VCrZn4 in F-43m / ML-r²SCAN / Drude plasma frequency 2.77 eV
Ba3SrMg4 in P4/mmm / ML-r²SCAN / Drude plasma frequency 3.37 eV